Compound; Method; Remark; Static dielectric constant
amorphous zinc tungsten tin oxide (Zn₀.₆₁W₀.₂₇Sn₀.₁₂O₁.₆₆); ML-r2SCAN meta-GGA; a learned potential made the glass; 13.4
amorphous Fe64Ti36 oxynitride with 50% N; ML-r2SCAN meta-GGA; a learned potential made the glass; 24.2
amorphous La44Ni38Pb18 oxide; ML-r2SCAN meta-GGA; a learned potential made the glass; 20.5
amorphous aluminum tantalum hafnium tellurium oxide (Al₀.₃₉Ta₀.₂₄Hf₀.₂₄Te₀.₁₃O₁.₉₂₅); ML-r2SCAN meta-GGA; a learned potential made the glass; 14.2